Estimated by a model fitted to DFT

{"compound": "Ta(110) [Im-3m] on Ti3Al(10-10) [P63/mmc]", "method": "ML-r²SCAN+rVV10", "work of separation [J/m²]": 4.28}
{"compound": "Cu2SnTe3(010) [Imm2] on W(100) [Pm-3n]", "method": "ML-r²SCAN+rVV10", "work of separation [J/m²]": 2.5}
{"compound": "MgS(100) [Fm-3m] on Ba2NF(10-14) [R-3m]", "method": "ML-r²SCAN+rVV10", "work of separation [J/m²]": 0.74}
{"compound": "Ta3AlC2(0001) [P63/mmc] on Hf2Ge(101) [I4/mcm]", "method": "ML-r²SCAN+rVV10", "work of separation [J/m²]": 4.24}